Surrogate-model predictions

crystal	method	remark	interface separation energy [J m-2]
P4/mmm K2PdCl4(001) on I-42m Zr3GeO8(001)	surrogate r2SCAN+rVV10	-	0.25
cubic CuBr(100)/tetragonal Ba2SnO4(001)	surrogate r2SCAN+rVV10	-	0.71
tetragonal Cr5B3(101)/cubic Si(100)	surrogate r2SCAN+rVV10	this method failed a lab check: work of separation	3.79
Fm-3m Ir(100) on P-6m2 ZrTe(11-20)	surrogate r2SCAN+rVV10	-	3.66
tetragonal Zr5Te4(110)/hexagonal WN(10-10)	surrogate r2SCAN+rVV10	-	1.44
cubic Nb3Al2C(110)/cubic SrHg(110)	surrogate r2SCAN+rVV10	-	2.05
tetragonal Ni2B(211)/cubic Ni(111)	surrogate r2SCAN+rVV10	-	4.49
Pm-3m LaSn3(100) on Pbam Pb3O4(100)	surrogate r2SCAN+rVV10	this method failed a lab check: work of separation	2.54